These calculated values have been blurred a little, so none is exact

{"formula": "HfO2 (hafnium oxide)", "sg": "Pca21", "case": "complex of an oxygen interstitial and an oxygen interstitial", "xc": "approximate HSE", "remark": "O_i–O_i(-4) may not be converged", "(2-/4-) CTL above the VBM [eV]": 2.39}